Estimates for ideal, clean interfaces

ZrPtGe(001) deposited on potassium triselenide (110)
functional: estimated r²SCAN+rVV10
remark: this method failed a lab check: work of separation
W$_{sep}$: 1.33 J/m^2

titanium monoxide (20-1) deposited on LaGa$_2$(10-12)
functional: estimated r²SCAN+rVV10
W$_{sep}$: 1.61 J/m^2

scandium diboride (10-11) deposited on YGe$_3$(010)
functional: estimated r²SCAN+rVV10
W$_{sep}$: 2.45 J/m^2

PtCoO$_2$(0001) deposited on calcium carbonate (10-11)
functional: estimated r²SCAN+rVV10
remark: this method failed a lab check: work of separation
W$_{sep}$: 1.54 J/m^2

rhombohedral gallium oxide (0001) deposited on magnesium iodide (0001)
functional: estimated r²SCAN+rVV10
W$_{sep}$: 0.32 J/m^2

molybdenum diboride (10-14) deposited on magnesium selenide (100)
functional: estimated r²SCAN+rVV10
remark: this method failed a lab check: work of separation
W$_{sep}$: 0.9 J/m^2

Cu$_3$Au(110) deposited on barium antimonate (10-11)
functional: estimated r²SCAN+rVV10
remark: this method failed a lab check: work of separation
W$_{sep}$: 1.36 J/m^2

lanthanum dihydride (111) deposited on PrSF(001)
functional: estimated r²SCAN+rVV10
remark: this method failed a lab check: work of separation
W$_{sep}$: 1.07 J/m^2

palladium(111)/nickel monosilicide (011) interface
functional: estimated r²SCAN+rVV10
remark: this method has passed no lab check, and failed one on pairs that react
W$_{sep}$: 4.1 J/m^2

YRh$_2$(111) deposited on magnesium diboride (10-11)
functional: estimated r²SCAN+rVV10
W$_{sep}$: 3.19 J/m^2

molybdenum disilicide (101) deposited on titanium digermanide (001)
functional: estimated r²SCAN+rVV10
W$_{sep}$: 2.86 J/m^2

Zr$_2$Se(010) deposited on cubic zirconia(111)
functional: estimated r²SCAN+rVV10
remark: this method failed a lab check: work of separation
W$_{sep}$: 2.16 J/m^2

actinium dihydride (111) deposited on yttrium oxyfluoride (0001)
functional: estimated r²SCAN+rVV10
remark: this method failed a lab check: work of separation
W$_{sep}$: 0.66 J/m^2

P42/mnm CoGa3(100) on Fm-3m Pt(100)
functional: estimated r²SCAN+rVV10
W$_{sep}$: 4.42 J/m^2

hexagonal carbon(0001) deposited on silica(110) [I-42d]
functional: estimated r²SCAN+rVV10
remark: this method failed a lab check: work of separation
W$_{sep}$: 0.25 J/m^2

ScPd$_3$(111) deposited on monoclinic molybdenum dioxide (100)
functional: estimated r²SCAN+rVV10
W$_{sep}$: 2.19 J/m^2

Immm LiC(101) on R-3m RbYS2(10-11)
functional: estimated r²SCAN+rVV10
W$_{sep}$: 0.41 J/m^2

scandium diboride (11-20) deposited on PdGa(100)
functional: estimated r²SCAN+rVV10
W$_{sep}$: 2.65 J/m^2

P6422 TaSi2(0001) on R-3m RbTbSe2(10-14)
functional: estimated r²SCAN+rVV10
remark: this method failed a lab check: work of separation
W$_{sep}$: 0.98 J/m^2

diplatinum silicide (101) deposited on pentatantalum trisilicide (110)
functional: estimated r²SCAN+rVV10
W$_{sep}$: 4.19 J/m^2

NiAl(110) on LiNbO3(11−20) (lithium niobate structure)
functional: estimated r²SCAN+rVV10
remark: this method failed a lab check: a work of adhesion's change between two substrates
W$_{sep}$: 0.89 J/m^2

scandium(0001)/osmium diboride (110) interface
functional: estimated r²SCAN+rVV10
remark: this method has passed no lab check, and failed one on pairs that react
W$_{sep}$: 4.73 J/m^2

yttrium(0001)/Ti-terminated pentatitanium trisilicide (10−11) interface
functional: estimated r²SCAN+rVV10
remark: this method has passed no lab check, and failed one on pairs that react
W$_{sep}$: 2.84 J/m^2

titanium monoboride (101) deposited on ZrW$_2$(100)
functional: estimated r²SCAN+rVV10
W$_{sep}$: 5 J/m^2